Estimates from a network trained on simulations for possibly hypothetical materials.

Task: estimate the ML-DFT-r2SCAN result for LiInS$_{2}$ in No. 115.
Answer: mean linear CTE at room temperature 9 ppm/°C

Q: What does ML-HSE06 + SOC give for the In$_{0.25}$Ga$_{0.75}$As/Al$_{0.75}$Ga$_{0.25}$As$_{0.625}$P$_{0.375}$ heterojunction, pseudomorphic on GaAs(001) (remark: this method failed a lab check)?
A: The band offset VBM(In$_{0.25}$Ga$_{0.75}$As) − VBM(Al$_{0.75}$Ga$_{0.25}$As$_{0.625}$P$_{0.375}$) is 0.7 eV.

Q: What does ML-r2SCAN+rVV10 give for Ga$_{4}$Co$_{2}$Ge$_{3}$S$_{9}$N$_{6}$ in No. 8?
A: The hole effective mass m$_{p}$* is 1.7 m0.

Q: What does ML-DFT-r2SCAN give for paired Ag-on-Y and Y-on-Ag antisites in Y$_{3}$Ag$_{4}$Al$_{2}$ in No. 12 (charge: 0)?
A: The formation energy of a close antisite pair is 1.7 eV.

Task: estimate the ML-DFT-r2SCAN result for Sc$_{4}$Pt$_{5}$Ag in No. 123.
Answer: formation energy -1.1 eV per atom

Q: What does ML-DFT-r2SCAN give for a (100)-oriented surface of Hf$_{3}$Ta$_{8}$Si$_{3}$ in No. 15?
A: The specific surface energy is 2.5 J/m².

Task: estimate the ML-DFT-r2SCAN result for MgCl$_{2}$ in No. 61.
Answer: hole effective mass m$_{p}$* 4 m0

Q: What does ML-DFT-r2SCAN give for the ZnO (000$\bar{1}$)/Ti$_{3}$SiC$_{2}$ interface?
A: The energy per unit interface area is -4.5 J/m².

Task: estimate the ML-r2SCAN+rVV10 with HSE06 band edges result for arsenic on the sulfur site (AsS) in Nb$_{2}$PS$_{10}$ in No. 18 (in the growth limit that most favours this defect) (remark: further charges may be stable).
Answer: energy of defect formation with the Fermi level at the gap centre 1.3 eV

Task: estimate the ML-r2SCAN+rVV10 with HSE06 band edges result for a PbSe (110)/KI (110) stack.
Answer: band offset VBM(PbSe) − VBM(KI) 2.0 eV

Task: estimate the ML-DFT-r2SCAN result for a crystalline Nb$_{3}$PtC$_{4}$ gate on a-HfO$_{2}$ (remark: a learned potential made the glass; this method failed a lab check).
Answer: effective work function 4.4 eV

Q: What does ML-DFT-r2SCAN give for the 6H-SiC (0001)/VSb$_{2}$ interface?
A: The energy per unit interface area is 1.6 J/m².

Q: What does ML-DFT-r2SCAN give for Ca$_{2}$FeTcO$_{6}$ in No. 148?
A: The bulk elastic modulus is 173 GPa.

Q: What does ML-DFT-r2SCAN give for Ti$_{6}$InY in No. 38?
A: The shear modulus of elasticity is 43 GPa.

Task: estimate the ML model of the study of a defect (r2SCAN+rVV10, against HSE06's band edges) result for thulium on the indium site (TmIn) in InP in No. 216 (remark: further charges may be stable).
Answer: E$_{f}$(defect) at E$_{F}$ = (E$_{V}$ + E$_{C}$)/2 for the most favorable chemical potentials 1.6 eV

Q: What does ML-DFT-r2SCAN give for La$_{15}$Ge$_{6}$Ru$_{10}$Pt$_{4}$ in No. 199?
A: The estimated electronic band gap is 0.0 eV.

Q: What does ML-r2SCAN+rVV10 give for Au (001) on Ti-terminated CaTiO$_{3}$ (010) (orthorhombic perovskite structure) (remark: this method failed a lab check)?
A: The work of separation (WoS) is 0.9 J/m².

Q: What does ML-DFT-r2SCAN give for the a-SiO$_{2}$/a-HfO$_{2}$ interface with Yb–Lu oxide interlayer (cation ratio 75:25) (remark: a learned potential made the glass; this method failed a lab check; the HfO2 is largely crystalline)?
A: The V$_{t}$ shift is -0.26 V.

Task: estimate the ML-DFT-r2SCAN result for KPr(TeO$_{4}$)$_{2}$ in No. 14.
Answer: hole effective mass m$_{p}$* 7 m0

Q: What does ML-r2SCAN+rVV10 with HSE06 band edges give for monolayer BiOBr on IrTe2 (remark: this method failed a lab check)?
A: The φ$_{Bn}$ is 0.2 eV.

Task: estimate the ML-GW (G₀W₀@HSE06) result for ScNiAs in No. 62.
Answer: estimated electronic band gap 0.2 eV

Q: What does ML-r2SCAN+U and HSE06 give for MnH2SiPO6 in #12?
A: The total (electronic + ionic) dielectric constant is 6.1.

Q: What does ML-r2SCAN+U give for Ag$_{2}$PtO$_{5}$ in No. 15?
A: The bare plasma frequency ω$_{pl}$ is 1.1 eV.

Q: What does an ML model of a learned potential give for amorphous Si61Ti39 oxynitride with 28% N?
A: The density (d) is 3.1 g/cm³.